Surrogate-model predictions for known or invented materials (not first-principles results):

ML-r2SCAN+rVV10 predicts that monolayer WSe2 on RuO2(110) has a work of separation without relaxation of 0.42 J m-2.
ML-r2SCAN+rVV10 gives PtS2 monolayer supported on PdBi2 a work of separation without relaxation of 0.44 J m-2.